Calculated results with some random noise added

Q: What does approximate HSE06 give for a Ca atom occupying a Hf site next to Ta on the Hf site in monoclinic HfO2?
A: The binding energy (positive if they attract) (Ca_Hf(-2) + Ta_Hf(+1) → Ca_Hf–Ta_Hf(-1)) is 0.69 eV.